Surrogate-model predictions

Within ML-estimated HSE06, the nearest-neighbour pair of C on the O sublattice and W at a site normally held by Hf in monoclinic HfO2 (P21/c) (remark: shallow levels aren't counted) is found to have a transition level above valence band (+6/+4) of 2.02 eV.